Output of a DFT surrogate for materials that may not exist

Formula & Method & Remark & Predicted Tauc gap [eV] \\
\hline
non-crystalline 40.8Nb$_{2}$O$_{5}$-59.2HfO$_{2}$ (mol%) & ML-r2SCAN with HSE06's shift & a learned potential made the glass; this method failed a lab check & 4.27 \\
amorphous Fe63W37 oxide & ML-r2SCAN with HSE06's shift & a learned potential made the glass; this method failed a lab check & 3.98 \\
non-crystalline 47GeO$_{2}$-43ZrO$_{2}$-10SiO$_{2}$ (mol%) & ML-r2SCAN with HSE06's shift & a learned potential made the glass; this method failed a lab check & 5.27 \\
amorphous Al66Si23Y11 oxide & ML-r2SCAN with HSE06's shift & a learned potential made the glass; this method failed a lab check & 6.11 \\
non-crystalline 53TiO$_{2}$-38.9GeO$_{2}$-8.1La$_{2}$O$_{3}$ (mol%) & ML-r2SCAN with HSE06's shift & a learned potential made the glass; this method failed a lab check & 4.36 \\
non-crystalline As$_{16}$Hf$_{11}$S$_{73}$ & ML-r2SCAN with HSE06's shift & a learned potential made the glass; this method failed a lab check & 2.18 \\
non-crystalline Ge$_{24}$S$_{64}$Te$_{12}$ & ML-r2SCAN with HSE06's shift & a learned potential made the glass; this method failed a lab check & 1.80 \\
non-crystalline 68.1SiO$_{2}$-23.8HfO$_{2}$-8.1Y$_{2}$O$_{3}$ (mol%) & ML-r2SCAN with HSE06's shift & a learned potential made the glass; this method failed a lab check & 6.26 \\
non-crystalline Te$_{0.57}$Al$_{0.43}$O$_{0.714}$N$_{0.714}$ & ML-r2SCAN with HSE06's shift & a learned potential made the glass; this method failed a lab check & 2.76 \\
non-crystalline 48.4SiO$_{2}$-18.3Al$_{2}$O$_{3}$-12.4In$_{2}$O$_{3}$-20.9SnO$_{2}$ (mol%) & ML-r2SCAN with HSE06's shift & a learned potential made the glass; this method failed a lab check & 3.90 \\
amorphous Al oxynitride with 65% N & ML-r2SCAN with HSE06's shift & a learned potential made the glass; this method failed a lab check & 3.98 \\
non-crystalline 55SiO$_{2}$-45TiO$_{2}$ (mol%) & ML-r2SCAN with HSE06's shift & a learned potential made the glass; this method failed a lab check & 4.59 \\